A fitted model's guesses (not calculations)

Within ML-r2SCAN, CoHf2Ir (P2_1/m, #11) is found to have a resistivity times mean free path along worst axis of 33 ×10⁻¹⁶ Ω m².